These calculated values have been blurred a little, so none is exact.

The approximate HSE number for the association energy (> 0 is attractive) for neutral pair from neutral constituents of the Be_Ga–Li_i center in zinc blende GaAs (F-43m) is 1.56 eV.
With the approximate r²SCAN functional, the metastable acceptor ionization energy (0/-) for the point defect Si_Al in 2H-AlN works out to 4.8 eV.
The n-type Schottky barrier obtained with approximate r2SCAN+rVV10 with HSE06 band edges for Bi2MoO6 (110) covered by discandium carbide (0001) (remark: this method failed a lab check: a barrier's change between two metals on one substrate) is about 0.79 eV.
Property: ΔG_seg (bulk → GB); system: lead in silver at 650 K; approximate r²SCAN value: about -0.23 eV.
For the GaAsP (P fraction 0.125)/AlPSb (Sb fraction 0.25) heterojunction on GaAs(001), the conduction band offset (AlP0.75Sb0.25 relative to GaAs0.875P0.125) expected from approximate HSE06 with spin–orbit coupling is -0.15 eV.
The approximate HSE06 with spin–orbit coupling functional places the conduction band offset (Al0.375Ga0.625As0.625P0.375 relative to In0.25Al0.5Ga0.25As0.625P0.375) for the In0.25Al0.5Ga0.25As0.625P0.375/Al0.375Ga0.625As0.625P0.375 heterojunction on GaAs(001) at 0.0 eV.
The value we adopt for the approximate r²SCAN W_sep (unrelaxed) of largely disordered Tl3Cr on amorphous HfO2 with 2 O/nm² between them (remark: a learned potential made the glass) is about 1.89 J/m².
The value we adopt for the approximate r²SCAN interface segregation energy with respect to a bulk-like site in In0.5Ga0.5As of substitutional B on the Al, Ga or In site at the In0.5Al0.5As/In0.5Ga0.5As(001) heterointerface (0.72×10¹⁴/cm²) is 0.1 eV.
The approximate r²SCAN value of the migration energy along [0 1 0] for Cu migration by the vacancy mechanism in NiSi (Pnma, orthorhombic, on Ni's site, paired with a vacancy of Ni) is about 2.5 eV.
For Ir-vacancy-assisted migration of Ir-site Au in Ir (Fm-3m, fcc), the binding energy between a solute atom and a vacancy (positive if favourable) at the approximate r²SCAN level of theory is about 0.4 eV.
Question: For F on C's site next to Si on C's site in 4H-SiC (P63mc), what is the ΔE relative to the closest pair (lowest found, q = +3, d = 4.35 Å) in approximate r²SCAN? Answer: about 0.39 eV.
For a lead selenide (100)/hafnium disulfide (0001) stack, we find the approximate r2SCAN+rVV10 with HSE06 band edges conduction band offset (PbSe relative to HfS2) to be 0.2 eV.
